The numbers that follow are not calculations or measurements: all are machine-learned estimates of what the specified method would give. Some random noise has been added.

For a single Na interstitial held at a monovacancy with one Si substituted in its first shell in Ge (Fd-3m), the neutral-interstitial binding energy at the ML-predicted HSE06 level of theory is 1.86 eV.
The segregation energy (minimum dopant energy over interface sites minus its energy within the semiconductor) that ML-predicted r2SCAN assigns to an extra Mn atom between lattice sites placed at the Ta2C-on-Si(001) interface (remark: an idealized interface) is -2.6 eV.
For the Se-on-Sb substitution immediately neighbouring the As-on-Sb substitution in GaSb, ML-predicted HSE06 gives the binding energy (neutral pair relative to its separate neutral parts, positive if bound) as 0.4 eV.
The ML-predicted HSE06 prediction for the pair binding energy (neutral charge states, negative if unbound) of Sn at a site normally held by B directly beside the Cl-on-N substitution in cubic BN is about -0.4 eV.
The ML-predicted r2SCAN value of the relaxed work of separation (cost per unit area of detaching the film, with the impurity on the more favourable face) for the Ni(111)/ilmenite-type ZnTiO3(0001) interface with 6.0e14 H atoms per square centimetre (remark: not checked against measurements) is 0.5 J/m2.
The ML-predicted HSE06 prediction for the stepwise interstitial binding energy of an interstitial Na atom held at a single In2V defect in Si (Fd-3m) (remark: all defects neutral) is about 1.4 eV.
If you need the relaxed adhesion energy (work per area to split the interface, minimized over which surface keeps the impurity) for an interface holding 7.8 atoms/nm² of B between Ni(001) and polar orthorhombic hafnia-type ZrO2(100) (remark: not checked against measurements), ML-predicted r2SCAN gives about 1.3 J/m².
